{"compound": "interface between SnP3 and Si(110)", "method": "ML-r2SCAN meta-GGA", "interfacial energy γ [J m-2]": 0.5}
{"compound": "interface between ZrCr2 and AlN(000-1)", "method": "ML-r2SCAN meta-GGA", "interfacial energy γ [J m-2]": 1.7}
{"compound": "Y3Si5 on Ga2AsSb(001)", "method": "ML-r2SCAN meta-GGA", "interfacial energy γ [J m-2]": 0.1}
{"compound": "interface between HfSi2 and BP(110)", "method": "ML-r2SCAN meta-GGA", "interfacial energy γ [J m-2]": 1.3}
{"compound": "interface between Er3Si5 and AlN(0001)", "method": "ML-r2SCAN meta-GGA", "interfacial energy γ [J m-2]": 1.2}
{"compound": "Yb3Si5 on Ga2AsP(110)", "method": "ML-r2SCAN meta-GGA", "interfacial energy γ [J m-2]": 0.0}
{"compound": "VH2 on H-terminated diamond(001)", "method": "ML-r2SCAN meta-GGA", "interfacial energy γ [J m-2]": 1.9}
{"compound": "interface between Ta2Ni and ZnO(000-1)", "method": "ML-r2SCAN meta-GGA", "interfacial energy γ [J m-2]": -1.8}
{"compound": "interface between NiP3 and Ga2AsSb(001)", "method": "ML-r2SCAN meta-GGA", "interfacial energy γ [J m-2]": 0.7}
{"compound": "interface between NbAu2 and 6H-SiC(0001)", "method": "ML-r2SCAN meta-GGA", "interfacial energy γ [J m-2]": 1.8}
{"compound": "interface between Mg5Ga2 and Si(111)", "method": "ML-r2SCAN meta-GGA", "interfacial energy γ [J m-2]": 0.6}
{"compound": "Ta2Si on diamond(110)", "method": "ML-r2SCAN meta-GGA", "interfacial energy γ [J m-2]": 4.0}
{"compound": "ScRu on diamond(001)", "method": "ML-r2SCAN meta-GGA", "interfacial energy γ [J m-2]": 3.0}
{"compound": "interface between LaTe and BeTe(110)", "method": "ML-r2SCAN meta-GGA", "interfacial energy γ [J m-2]": -0.2}
{"compound": "interface between Tm and AlP(001)", "method": "ML-r2SCAN meta-GGA", "interfacial energy γ [J m-2]": -1.8}
{"compound": "EuSi2 on Si(001)", "method": "ML-r2SCAN meta-GGA", "interfacial energy γ [J m-2]": 1.2}
{"compound": "interface between Os and InAlP2(001)", "method": "ML-r2SCAN meta-GGA", "interfacial energy γ [J m-2]": 1.6}
{"compound": "interface between ScRh and β-Ga2O3(100)", "method": "ML-r2SCAN meta-GGA", "interfacial energy γ [J m-2]": -2.8}
{"compound": "IrGa on c-BN(110)", "method": "ML-r2SCAN meta-GGA", "interfacial energy γ [J m-2]": 3.4}
{"compound": "interface between Hf5Sn3 and ZnSe(110)", "method": "ML-r2SCAN meta-GGA", "interfacial energy γ [J m-2]": 0.0}
{"compound": "interface between PdTe2 and CdSe(000-1)", "method": "ML-r2SCAN meta-GGA", "interfacial energy γ [J m-2]": 0.5}
{"compound": "interface between YIr and CdSe(0001)", "method": "ML-r2SCAN meta-GGA", "interfacial energy γ [J m-2]": -0.8}
{"compound": "MgCu2 on BAs(110)", "method": "ML-r2SCAN meta-GGA", "interfacial energy γ [J m-2]": 0.9}
{"compound": "AuIn2 on AlSb(001)", "method": "ML-r2SCAN meta-GGA", "interfacial energy γ [J m-2]": 0.5}